## Li5Fe2Ge9Pt6 (Pmn2_1, No. 31)
ML-DFT-r2SCAN results
remark: probably metallic, and in good metals electrons carry most of the heat
κ_L,min: 0.806 W m⁻¹ K⁻¹

## Al5Zn5Ge (P-6m2, No. 187)
ML-DFT-r2SCAN results
remark: probably metallic, and in good metals electrons carry most of the heat
κ_L,min: 0.746 W m⁻¹ K⁻¹

## Ga6AuSc (P4/mmm, No. 123)
ML-DFT-r2SCAN results
remark: probably metallic, and in good metals electrons carry most of the heat
κ_L,min: 0.526 W m⁻¹ K⁻¹

## Ga4NbC3N6 (Cmm2, No. 35)
ML-DFT-r2SCAN results
remark: probably metallic, and in good metals electrons carry most of the heat
κ_L,min: 1.35 W m⁻¹ K⁻¹

## Sn2AuCaGe (I4mm, No. 107)
ML-DFT-r2SCAN results
remark: probably metallic, and in good metals electrons carry most of the heat
κ_L,min: 0.401 W m⁻¹ K⁻¹

## MgSi(BO3)2 (R-3)
ML-DFT-r2SCAN results
κ_L,min: 3.02 W m⁻¹ K⁻¹

## NiV13CaAs11 (P-4m2, No. 115)
ML-DFT-r2SCAN results
remark: probably metallic, and in good metals electrons carry most of the heat
κ_L,min: 1.04 W m⁻¹ K⁻¹

## GaZn3Cu4La2 (P-4m2, No. 115)
ML-DFT-r2SCAN results
remark: probably metallic, and in good metals electrons carry most of the heat
κ_L,min: 0.505 W m⁻¹ K⁻¹

## Cu5La2Ba4Si3 (R3m, No. 160)
ML-r2SCAN+rVV10 results
remark: probably metallic, and in good metals electrons carry most of the heat
κ_L,min: 0.381 W m⁻¹ K⁻¹

## Sn3Fe2IrMg3 (P-62m, No. 189)
ML-DFT-r2SCAN results
remark: probably metallic, and in good metals electrons carry most of the heat
κ_L,min: 0.718 W m⁻¹ K⁻¹

## Pt5Ir3Mn10Ta18 (C2, No. 5)
ML-DFT-r2SCAN results
remark: probably metallic, and in good metals electrons carry most of the heat
κ_L,min: 0.89 W m⁻¹ K⁻¹

## Al6RhYSr2 (P2_1/c, No. 14)
ML-DFT-r2SCAN results
remark: probably metallic, and in good metals electrons carry most of the heat
κ_L,min: 0.797 W m⁻¹ K⁻¹

## Na6MgF8 (Fm-3m)
ML-DFT-r2SCAN results
κ_L,min: 1.31 W m⁻¹ K⁻¹

## P2Ga2Co2O9 (Pbam, No. 55)
ML-r2SCAN+U results
κ_L,min: 1.53 W m⁻¹ K⁻¹

## Y2Cr4RhPt (Amm2)
ML-DFT-r2SCAN results
remark: probably metallic, and in good metals electrons carry most of the heat
κ_L,min: 0.755 W m⁻¹ K⁻¹

## CdY2GeTe5 (Cmc2_1, No. 36)
ML-r2SCAN+rVV10 results
κ_L,min: 0.432 W m⁻¹ K⁻¹